These calculated values have been blurred a little, so none is exact

SiC, Al substituting Si and migrating via a Si vacancy carrying total charge -2, 4H, unpaired electrons: 3 by approximate r2SCAN (remark: The lowest form has the vacancy as far from the guest as the definition allows, so they may repel, and be kept together only by the definition; If the spin changes on the way, to 1 unpaired electrons, the barrier in r2SCAN could be as low as 3.64 eV) → rate-limiting migration barrier (within the (0 0 1) plane) 3.38 eV
GaN, Au interstitial in the +1 charge state, wurtzite by approximate r2SCAN → migration barrier (within the (0 0 1) plane) 1.26 eV
SnO2 (space group P42/mnm), interstitial Ca diffusion, rutile, charge +2 by approximate r2SCAN → migration barrier (along [0 0 1]) 0.2 eV
BeO (space group P63mc), interstitial Zn atom with charge 0, wurtzite by approximate HSE06 → migration barrier (within the (0 0 1) plane) 2.04 eV